# Values estimated by a neural network for real and hypothetical materials (not first-principles results)

## ordered AlSb0.5P0.5 (space group R3m), As_P defect, in the growth environment that most promotes this defect
ML-r²SCAN+rVV10 with HSE06 band edges results
remark: further charges may be stable
E_form (EF at midgap): -0.06 eV

## AgHf2Na3Se6 (space group C2/m), erbium-on-silver substitution, in the growth regime where the defect forms most readily
ML-r²SCAN with HSE06 band edges results
remark: further charges may be stable
E_form (EF at midgap): 0.71 eV

## Be5Sb2Te4 (space group C2221), H_i defect
an ML model of the study of a defect (r²SCAN+rVV10, against HSE06's band edges) results
remark: further charges may be stable
ΔHf of the defect at EF = E_VBM + Eg/2 in its most favorable growth limit: 1.60 eV

## HfSnPb2O6 (space group P4mm), Ti_Pb defect, in the growth environment that most promotes this defect
ML-r²SCAN with HSE06 band edges results
remark: further charges may be stable
E_form (EF at midgap): 1.42 eV

## ordered Mg0.25Cd0.75Te (space group Amm2), Sn_Te defect
an ML model of the study of a defect (r²SCAN+rVV10, against HSE06's band edges, with one trapped carrier's self-interaction removed) results
remark: further charges may be stable
ΔHf of the defect at EF = E_VBM + Eg/2 in its most favorable growth limit: 2.06 eV

## RuTe2 (space group Pnnm), Sb_Te defect, in the growth environment that most promotes this defect
ML-r²SCAN with HSE06 band edges results
remark: further charges may be stable
E_form (EF at midgap): 0.22 eV

## NaMg4Sn4As7P2 (space group P-1), Li_Mg defect, in the growth environment that most promotes this defect
ML-r²SCAN with HSE06 band edges results
remark: further charges may be stable
E_form (EF at midgap): 0.51 eV

## PH20C15N9O8 (space group P-1), Vac_O defect, in the growth environment that most promotes this defect
ML-r²SCAN with HSE06 band edges results
remark: further charges may be stable
E_form (EF at midgap): 0.57 eV

## Y2Ge2O7 (space group Fd-3m), Br_O defect, in the growth environment that most promotes this defect
ML-r²SCAN with HSE06 band edges results
remark: further charges may be stable
E_form (EF at midgap): 3.28 eV

## Zn3MoN4 (space group Pmn21), Vac_Zn defect, in the growth environment that most promotes this defect
ML-r²SCAN with HSE06 band edges results
remark: further charges may be stable
E_form (EF at midgap): 3.57 eV

## CdBeO2 (space group Pna21), O vacancy, in the growth that favours it most
ML-r²SCAN with HSE06 band edges results
remark: further charges may be stable
E_form (EF at midgap): 0.38 eV

## BeCdSi2As4 (space group I-4), O_As defect
an ML model of the study of a defect (r²SCAN, against HSE06's band edges) results
remark: further charges may be stable
ΔHf of the defect at EF = E_VBM + Eg/2 in its most favorable growth limit: 2.98 eV